{"formula": "InAs/In0.375Al0.625As0.5625Sb0.4375 heterojunction grown on InAs(110)", "xc": "ML-HSE06 + SOC", "remark": "this method failed a lab check", "valence band offset Ev(first layer) − Ev(second layer) [eV]": -0.11}
{"formula": "Hg0.375Zn0.625S0.3125Te0.6875/Mg0.6875Cd0.3125Se heterojunction grown on GaSb(110)", "xc": "ML-HSE06 + SOC", "remark": "this method failed a lab check", "valence band offset Ev(first layer) − Ev(second layer) [eV]": 1.24}
{"formula": "In0.5Ga0.5As0.9375P0.0625/Al0.75Ga0.25As0.5Sb0.5 heterojunction grown on GaSb(001)", "xc": "ML-HSE06 + SOC", "remark": "this method failed a lab check", "valence band offset Ev(first layer) − Ev(second layer) [eV]": 0.05}
{"formula": "GaAs/In0.4375Al0.5625As0.5625Sb0.4375 heterojunction grown on In0.34Al0.66As(001)", "xc": "ML-HSE06 + SOC", "remark": "this method failed a lab check", "valence band offset Ev(first layer) − Ev(second layer) [eV]": -0.23}
{"formula": "GaSb/ZnS0.625Se0.1875Te0.1875 on GaSb(001)", "xc": "ML-HSE06 + SOC", "remark": "this method failed a lab check", "valence band offset Ev(first layer) − Ev(second layer) [eV]": 1.01}
{"formula": "Ge0.5Si0.5/C heterojunction grown on Si0.5Ge0.5(001)", "xc": "ML-HSE06 + SOC", "remark": "this method failed a lab check", "valence band offset Ev(first layer) − Ev(second layer) [eV]": 0.94}
{"formula": "Ga0.125Al0.875N/Al0.875In0.125N heterojunction grown on GaN(0001)", "xc": "ML-HSE06 + SOC", "remark": "this method failed a lab check", "valence band offset Ev(first layer) − Ev(second layer) [eV]": -0.04}
{"formula": "Hg0.6875Zn0.1875Cd0.125S0.0625Te0.9375/Hg0.25Cd0.625Mg0.125Te heterojunction grown on Zn0.4375Cd0.5625Te(110)", "xc": "ML-HSE06 + SOC", "remark": "this method failed a lab check", "valence band offset Ev(first layer) − Ev(second layer) [eV]": 0.16}
{"formula": "In0.4375Ga0.5625As0.1875P0.8125/In0.375Al0.625As0.25P0.75 heterojunction grown on GaAs(001)", "xc": "ML-HSE06 + SOC", "remark": "this method failed a lab check", "valence band offset Ev(first layer) − Ev(second layer) [eV]": 0.30}
{"formula": "Al0.9375Ga0.0625As0.375Sb0.625/Ga0.125In0.875As heterojunction grown on InAs(110)", "xc": "ML-HSE06 + SOC", "remark": "this method failed a lab check", "valence band offset Ev(first layer) − Ev(second layer) [eV]": 0.09}
{"formula": "Ga0.1875Al0.8125N/In0.3125Al0.1875Ga0.5N heterojunction grown on AlN(0001)", "xc": "ML-HSE06 + SOC", "remark": "this method failed a lab check", "valence band offset Ev(first layer) − Ev(second layer) [eV]": -1.00}
{"formula": "AlP0.4375As0.5625/Ga0.5625Al0.4375As heterojunction grown on GaAs(110)", "xc": "ML-HSE06 + SOC", "remark": "this method failed a lab check", "valence band offset Ev(first layer) − Ev(second layer) [eV]": -0.48}
{"formula": "In0.3125Al0.25Ga0.4375As/Al0.75Ga0.25As0.25Sb0.75 heterojunction grown on InP(001)", "xc": "ML-HSE06 + SOC", "remark": "this method failed a lab check", "valence band offset Ev(first layer) − Ev(second layer) [eV]": -0.42}
{"formula": "Si0.78125Ge0.15625Sn0.0625/Ge0.8125Si0.1875 heterojunction grown on GaAs0.25P0.75(110)", "xc": "ML-HSE06 + SOC", "remark": "this method failed a lab check", "valence band offset Ev(first layer) − Ev(second layer) [eV]": -0.42}
{"formula": "Al0.1875Ga0.8125N/In0.375Al0.5625Ga0.0625N on GaN(10−10)", "xc": "ML-HSE06 + SOC", "remark": "this method failed a lab check", "valence band offset Ev(first layer) − Ev(second layer) [eV]": -0.15}
{"formula": "In0.5Al0.1875Ga0.3125As/In0.125Al0.875As0.5Sb0.5 heterojunction grown on In0.625Al0.375As(001)", "xc": "ML-HSE06 + SOC", "remark": "this method failed a lab check", "valence band offset Ev(first layer) − Ev(second layer) [eV]": -0.10}